* niobium carbide/In2AsP(001): ML-r2SCAN interfacial energy 0.75 J m-2
* tantalum disilicide/gallium nitride (0001): ML-r2SCAN interfacial energy 1.72 J m-2
* tungsten disilicide/aluminum phosphide (110): ML-r2SCAN interfacial energy 2.02 J m-2
* Be5Au/diamond(110): ML-r2SCAN interfacial energy 3.05 J m-2
* Rh2Ge/zinc oxide (10-10): ML-r2SCAN interfacial energy 1.40 J m-2
* YAu/diamond(110): ML-r2SCAN interfacial energy 3.60 J m-2
* La4Rh3/beryllium telluride (110): ML-r2SCAN interfacial energy -1.12 J m-2
* erbium monosulfide/aluminum nitride (10-10): ML-r2SCAN interfacial energy 1.34 J m-2